Calculated results with some random noise added

Within approximate HSE06 hybrid DFT, hydrogen in an interstitial position next to a titanium dopant on a hafnium site in monoclinic HfO₂ (space group P2₁/c) is found to have a binding energy of the complex for EF at the CBM (> 0 is attractive) of 0.13 eV. Within approximate HSE06 hybrid DFT, the nitrogen vacancy next to a silicon dopant on a gallium site in hexagonal GaN (remark: Si_Ga–v_N(+4) may not be converged) is found to have a binding energy of the complex for Si_Ga⁺ + V_N³⁺ ⇌ (Si_Ga-V_N)⁴⁺ (> 0 is attractive) of -1.34 eV. A titanium dopant on a silicon site next to a fluorine dopant on a carbon site in 4H-SiC was studied in approximate HSE06 hybrid DFT, where its binding energy of the complex for EF at midgap (> 0 is attractive) equals 0.53 eV.